{"compound": "Ge₃N₄Zr", "space_group": "P4̄n2, #118", "system": "Vac_Zr⁰ center, μ_Zr at the Zr-rich limit", "method": "ML-r²SCAN", "energy of formation [eV]": 7.37}
{"compound": "Ag₂GeHgS₃Se", "space_group": "Cm, #8", "system": "Vac_Ag⁰ center, μ_Ag at the Ag-rich limit", "method": "ML-r²SCAN", "energy of formation [eV]": 0.56}
{"compound": "silver mercury gallium sulfide (AgHg₂GaS₄)", "space_group": "P2₁, #4", "system": "Vac_Ag⁰ center, μ_Ag at the Ag-rich limit", "method": "ML-r²SCAN", "energy of formation [eV]": 1.15}
{"compound": "BiKSeTe", "space_group": "F4̄3m, #216", "system": "Vac_Te⁰ center, μ_Te at the Te-rich limit", "method": "ML-r²SCAN+rVV10", "energy of formation [eV]": 2.23}
{"compound": "SrLaGaS4", "space_group": "P21/m", "system": "neutral Sr vacancy, Sr-rich", "method": "ML-r²SCAN+rVV10", "energy of formation [eV]": 7.00}
{"compound": "calcium yttrium rhodium oxide (Ca₃YRhO₆)", "space_group": "R3̄c, #167", "system": "Vac_Ca⁰ center, μ_Ca at the Ca-rich limit", "method": "ML-r²SCAN", "energy of formation [eV]": 6.66}
{"compound": "bismuth indium oxide (BiInO₃)", "space_group": "P6₃cm, #185", "system": "Vac_In⁰ center, μ_In at the In-rich limit", "method": "ML-r²SCAN", "energy of formation [eV]": 6.79}
{"compound": "Cu2Se3", "space_group": "P4/mmm", "system": "neutral Se vacancy, Se-rich", "method": "ML-r²SCAN+rVV10", "energy of formation [eV]": 0.67}
{"compound": "BrCu₂Mg₂Sc₂Zn", "space_group": "P4̄m2, #115", "system": "Vac_Sc⁰ center, μ_Sc at the Sc-rich limit", "method": "ML-r²SCAN", "energy of formation [eV]": 1.59}
{"compound": "B₂LaN₂", "space_group": "P4/mbm, #127", "system": "Vac_La⁰ center, μ_La at the La-rich limit", "method": "ML-r²SCAN", "energy of formation [eV]": 2.95}
{"compound": "C₂N₆SrTa₅W₂", "space_group": "P3m1, #156", "system": "Vac_Ta⁰ center, μ_Ta at the Ta-rich limit", "method": "ML-r²SCAN", "energy of formation [eV]": 3.12}
{"compound": "CdMo3S4", "space_group": "P-1", "system": "neutral S vacancy, S-rich", "method": "ML-r²SCAN", "energy of formation [eV]": 3.03}